- HoOI (100) surface [P4/nmm], from the bulk band edges: ML-r²SCAN (remark: 4f levels left out) ionisation energy 5.56 eV
- ordered Al0.25Ga1.75O3 (100) surface [P-1], from the bulk band edges: ML-HSE06 ionisation energy 8.84 eV
- NaDyP4O12 (310) surface [C2/c], from the bulk band edges: ML-r²SCAN (remark: 4f levels left out) ionisation energy 8.79 eV
- Ba5(PO4)3H (0001) surface [P63/m], from the bulk band edges: ML-r²SCAN ionisation energy 4.98 eV
- Ti4Te3WO16 (01-13) surface [P-3m1], from the bulk band edges: ML-HSE06 ionisation energy 6.39 eV
- MgTi4(PO4)6 [P21], (102) surface, from the bulk band edges: ML-r²SCAN ionisation energy 8.72 eV
- K6LaPRu4O16 [P21/m], (101) surface, from the bulk band edges: ML-HSE06 ionisation energy 5.14 eV
- orthorhombic HoMnO3 (302) surface, from the bulk band edges: ML-r²SCAN (remark: 4f levels left out) ionisation energy 4.89 eV
- SrTi(NbO4)2 (111) surface [C2/c], from the bulk band edges: ML-r²SCAN ionisation energy 7.47 eV
- Tb2Ni2O7 [Fd-3m], (110) surface, from the bulk band edges: ML-HSE06 (remark: 4f levels left out) ionisation energy 6.37 eV
- Cs6Ge2OS6 (010) surface [P21/c], from the bulk band edges: ML-r2SCAN+rVV10 ionisation energy 3.76 eV
- Lu2Mg3O6 (11-1) surface [C2/c], from the bulk band edges: ML-HSE06 ionisation energy 6.17 eV
- ZrP2S6 (101) surface [P42/m], from the bulk band edges: ML-r²SCAN ionisation energy 6.35 eV
- TlPbBiS3 (001) surface [P21/m], from the bulk band edges: ML-r2SCAN+rVV10 ionisation energy 4.66 eV
- AlGa2FeBi4O12 [P1], (-311) surface, from the bulk band edges: ML-r²SCAN ionisation energy 6.08 eV
- Ca2SnS4 [P21/m], (001) surface, from the bulk band edges: ML-r²SCAN ionisation energy 4.84 eV